Y6Co11NiSn [R-3m, No. 166]
functional: ML-DFT (r2SCAN)
current spin polarisation P: 47 %

Mn9Fe4Sc11 [Cmmm]
functional: ML-DFT (r2SCAN)
current spin polarisation P: 27 %

RhCoNi3 [P21/m, No. 11]
functional: ML-DFT (r2SCAN)
current spin polarisation P: 52 %

AlCo5 [Cmmm, No. 65]
functional: ML-DFT (r2SCAN)
current spin polarisation P: 69 %

Ni2NbC [Cmcm, No. 63]
functional: ML-DFT (r2SCAN)
current spin polarisation P: 6 %

VPt2Te6 [C2/m]
functional: ML-r²SCAN+rVV10
current spin polarisation P: -7 %

MoFeSi2 [Immm, No. 71]
functional: ML-DFT (r2SCAN)
current spin polarisation P: 5 %

Rb3Mn2Cr2N12 [R-3m, No. 166]
functional: ML-r²SCAN+U
current spin polarisation P: 98 %